Estimates from a network trained on simulations for known or invented materials:

Task: estimate the ML-r2SCAN+rVV10 with HSE06 band edges result for Bi (0001) on a ScAlN₂ (110) [wurtzite (10-10)] substrate, fit 4 (remark: this method failed a lab check).
Answer: Φ_Bn 2.35 eV

Task: estimate the ML-r2SCAN+rVV10 with HSE06 band edges result for Ta₃B₂ (100) on a Cs₂P₃ (001) substrate (remark: this method failed a lab check).
Answer: Φ_Bn 1.01 eV

Task: estimate the ML-r2SCAN+rVV10 with HSE06 band edges result for Fm-3m LaSe(100) on Fd-3m MgAl2O4(100), fit 2 (remark: this method failed a lab check).
Answer: Φ_Bn 2.20 eV

Task: estimate the ML-r2SCAN+rVV10 with HSE06 band edges result for IrO₂ (100) on a rhombohedral MoS₂ (0001) substrate (remark: this method failed a lab check).
Answer: Φ_Bn 1.10 eV

Q: What does ML-r2SCAN+rVV10 with HSE06 band edges give for Pd (110) on a Lu₂O₃ (100) substrate (remark: this method failed a lab check)?
A: The Φ_Bn is 2.83 eV.

Q: What does ML-r2SCAN+rVV10 with HSE06 band edges give for Cu (100) on a CdZnTe₂ (100) [zincblende (110)] substrate (remark: this method failed a lab check)?
A: The Φ_Bn is 0.59 eV.

Task: estimate the ML-r2SCAN+rVV10 with HSE06 band edges result for HfTe₂ (0001) on an AgInSe₂ (110) substrate (remark: this method failed a lab check).
Answer: Φ_Bn 0.05 eV

Q: What does ML-r2SCAN+rVV10 with HSE06 band edges give for V (110) on a Nd₂O₂Se (011̄1) substrate (remark: this method failed a lab check; 4f levels left out)?
A: The Φ_Bn is 0.54 eV.

Task: estimate the ML-r2SCAN+rVV10 with HSE06 band edges result for WC (101̄0) on an Ag₃PS₄ (100) substrate (remark: this method failed a lab check).
Answer: Φ_Bn 1.27 eV

Q: What does ML-r2SCAN+rVV10 with HSE06 band edges give for Mo (100) on a Li₃Sb (100) substrate (remark: this method failed a lab check)?
A: The Φ_Bn is 0.30 eV.

Q: What does ML-r2SCAN+rVV10 with HSE06 band edges give for Cu (110) on a Ge (111) substrate (remark: this method failed a lab check)?
A: The Φ_Bn is 0.66 eV.

Q: What does ML-r2SCAN+rVV10 with HSE06 band edges give for Fm-3m Pt(110) on F-43m TiCoSb(110) (remark: this method failed a lab check)?
A: The Φ_Bn is 0.68 eV.